Estimates for ideal, clean interfaces

With ML-estimated r²SCAN+rVV10, we obtain for P6<sub>3</sub>/mmc Zn(0001) grown on Fm-3m PtSn<sub>2</sub>(111) a work of separation of 1.1 J/m².

With ML-estimated r²SCAN+rVV10, we obtain for P4/mmm MnAl(001) grown on P4<sub>2</sub>/mnm SnO<sub>2</sub>(100) (remark: this method failed a lab check: work of separation) a work of separation of 3.04 J/m².

Calculations on Pm-3m Ni<sub>3</sub>Si(110) grown on Pm-3m MgAg(110) with ML-estimated r²SCAN+rVV10 yield a work of separation of 3.38 J/m².

Calculations on NiAl(110) on Sb2O3(100) (valentinite structure) with ML-estimated r²SCAN+rVV10 (remark: this method failed a lab check: a work of adhesion's change between two substrates) yield a work of separation of 0.39 J/m².

With ML-estimated r²SCAN+rVV10, we obtain for I4/m Ba<sub>2</sub>CaWO<sub>6</sub>(110) grown on Pm-3m BaSnO<sub>3</sub>(100) a work of separation of 2.98 J/m².

Calculations on Im-3m Cs(110) on P63/mcm Y5Si3(10-10) with ML-estimated r²SCAN+rVV10 yield a work of separation of 0.69 J/m².

With ML-estimated r²SCAN+rVV10, we obtain for Fd-3m Ca<sub>2</sub>Ta<sub>2</sub>O<sub>7</sub>(110) grown on P4<sub>2</sub>/mmc PtS(101) a work of separation of 0.49 J/m².

With ML-estimated r²SCAN+rVV10, we obtain for P-6m2 WN(0001) grown on P6<sub>3</sub>/mmc Ti(10-11) a work of separation of 7.13 J/m².

With ML-estimated r²SCAN+rVV10, we obtain for Fm-3m NaCl(110) on Cmc21 HfGeTe4(010) a work of separation of 0.23 J/m².

Calculations on Pm-3m TiRu(100) grown on P6<sub>3</sub>/mmc Tm(0001) with ML-estimated r²SCAN+rVV10 yield a work of separation of 4.29 J/m².

Calculations on Fm-3m GdSb(100) grown on Pm-3m TlCl(100) with ML-estimated r²SCAN+rVV10 (remark: this method failed a lab check: work of separation) yield a work of separation of 0.62 J/m².

With ML-estimated r²SCAN+rVV10, we obtain for R-3m HgIn(10-14) grown on Fd-3m Si(100) (remark: this method failed a lab check: work of separation) a work of separation of 2.1 J/m².